1. Al₂BiP [I-42d], Ni_{Al}: an ML model of the study of a defect (r2SCAN+rVV10, against HSE06's band edges) (remark: further charges may be stable) defect's formation energy in mid-gap, under the growth that favours it 2.86 eV
2. Si₀.₇Ge₀.₃O₂/SiGe₃: ML-r2SCAN with hybrid band edges (remark: a learned potential made the glass; this method failed a lab check) electron barrier 2.91 eV